Machine-learning estimates, not calculations

monoclinic InGaZnO<sub>4</sub> [P2/m, No. 10], magnesium–gallium complex (Mg<sub>In</sub>–Ga<sub>Zn</sub>), ordered alloy structure | ML-HSE06 | binding energy (positive if they attract) (Ga_Zn(+1) + Mg_In(-1) → Ga_Zn–Mg_In(0)) 0.35 eV
rutile (TiO<sub>2</sub>), vanadium interstitial neighboring phosphorus on the oxygen site | surrogate HSE06 (remark: shallow levels aren't counted) | transition level above valence band (+4/+2) 1.93 eV
β-Si<sub>3</sub>N<sub>4</sub> [P6<sub>3</sub>/m, No. 176], titanium–tin complex (Ti<sub>Si</sub>–Sn<sub>Si</sub>) | estimated HSE06 | binding energy (positive if they attract) (Sn_Si(-2) + Ti_Si(-1) → Sn_Si–Ti_Si(-3)) -0.58 eV
bixbyite Y<sub>2</sub>O<sub>3</sub>, diffusion of the Cl<sub>O</sub>-Vac<sub>O</sub> complex, charge state +1 | estimated r²SCAN | migration barrier 2.66 eV
diamond-cubic Ge, sodium–beryllium complex (Na<sub>i</sub>–Be<sub>Ge</sub>) | ML-HSE06 | binding energy (positive if they attract) (Be_Ge(-2) + Na_i(+1) → Be_Ge–Na_i(-1)) 0.64 eV
rhombohedral LaAlO<sub>3</sub>, hafnium–germanium complex (Hf<sub>Al</sub>–Ge<sub>La</sub>) | estimated HSE06 | binding energy (positive if they attract) (between neutral defects) 2.69 eV
SrTiO3 [I4/mcm], Ni migration by the interstitial mechanism, tetragonal, charge 0 | ML-estimated HSE06 | migration barrier 1.3 eV
monoclinic HfZrO<sub>4</sub> [Pc, No. 7], vacancy–germanium complex (Vac<sub>O</sub>–Ge<sub>Zr</sub>), ordered alloy structure | ML-predicted HSE06 | binding energy (positive if they attract) (Ge_Zr(0) + v_O(0) → Ge_Zr–v_O(0)) 1.68 eV
YF3 [Pnma], Ge migration by the interstitial mechanism, orthorhombic, charge 0 | ML-estimated HSE06 | migration barrier 0.6 eV
zinc-blende InP, rhenium–carbon complex (Re<sub>In</sub>–C<sub>P</sub>) | ML-estimated HSE06 (remark: shallow levels aren't counted) | transition level above valence band (+1/0) 0.97 eV
2H-AlN, beryllium–arsenic complex (Be<sub>Al</sub>–As<sub>Al</sub>) | ML-HSE06 | binding energy (positive if they attract) (As_Al(-2) + Be_Al(-1) → As_Al–Be_Al(-3)) -0.65 eV
BeO [P63mc], In migration by the interstitial mechanism, wurtzite, charge +1 | ML-predicted r²SCAN | migration barrier 1.01 eV
4H-SiC, cobalt–beryllium complex (Co<sub>i</sub>–Be<sub>Si</sub>) | surrogate HSE06 (remark: shallow levels aren't counted) | transition level above valence band (+1/0) 0.63 eV
zinc-blende SiGe, zinc–gallium complex (Zn<sub>Si</sub>–Ga<sub>Ge</sub>), ordered alloy structure | ML-estimated HSE06 (remark: shallow levels aren't counted) | transition level above valence band (-2/-3) 1.05 eV
tetragonal SnO, interstitial arsenic (As<sub>i</sub>) diffusion, charge state +1 | ML-estimated HSE06 | migration barrier 0.87 eV
polar orthorhombic HfO<sub>2</sub> [Pca2<sub>1</sub>, No. 29], lutetium–aluminum complex (Lu<sub>Hf</sub>–Al<sub>Hf</sub>) | ML-estimated HSE06 | binding energy (positive if they attract) (Al_Hf(-1) + Lu_Hf(-1) → Al_Hf–Lu_Hf(-2)) -0.04 eV
diamond cubic Si [Fd-3m], Ni on Si's site next to interstitial Cu | ML-estimated HSE06 | binding energy (positive if they attract) (Ni_Si(-1) + Cu_i(0) → Ni_Si–Cu_i(-1)) 1.01 eV
2H-MoS<sub>2</sub> [P6<sub>3</sub>/mmc, No. 194], carbon–chlorine complex (C<sub>i</sub>–Cl<sub>S</sub>) | ML-predicted HSE06 | binding energy (positive if they attract) (Cl_S(+1) + C_i(+1) → Cl_S–C_i(+2)) -0.15 eV
monoclinic ZrO2 [P21/c], Ga on Zr's site next to a vacancy of Zr | surrogate HSE06 | binding energy (positive if they attract) (between neutral defects) 1.01 eV
rhombohedral LiTaO<sub>3</sub>, interstitial silicon (Si<sub>i</sub>) diffusion, charge state +4 | ML-r²SCAN | migration barrier 2.1 eV
Si2N2O [Cmc21], Li on Si's site next to interstitial Si | ML-HSE06 | binding energy (positive if they attract) (Li_Si(0) + Si_i(+2) → Li_Si–Si_i(+2)) 3.85 eV
diamond (C), nickel–silicon complex (Ni<sub>i</sub>–Si<sub>C</sub>) | ML-predicted HSE06 | binding energy (positive if they attract) (Si_C(0) + Ni_i(+1) → Si_C–Ni_i(+1)) 0.16 eV
α-Al<sub>2</sub>O<sub>3</sub>, sodium–molybdenum complex (Na<sub>i</sub>–Mo<sub>Al</sub>) | ML-predicted HSE06 (remark: shallow levels aren't counted) | transition level above valence band (-2/-3) 7.98 eV
rutile GeO<sub>2</sub>, interstitial cadmium (Cd<sub>i</sub>) diffusion, charge state +2 | ML-r²SCAN | migration barrier 0.25 eV